Machine-learning estimates, not calculations

| compound | functional | remark | work of separation [J/m²] |
|---|---|---|---|
| P-4m2 Ga2AsP(100) [zincblende (110)] on P21/c LaTaO4(001) | ML-r2SCAN+rVV10 | - | 0.9 |
| film of IrGe(011) on tetragonal MoO2(100) | ML-r2SCAN+rVV10 | - | 0.9 |
| P3121 GaPO4(0001) on Pnna SnWO4(010) | ML-r2SCAN+rVV10 | - | 0.6 |
| film of Os(0001) on Cs2PbCl6(111) | ML-r2SCAN+rVV10 | this method failed a lab check: work of separation | 1.6 |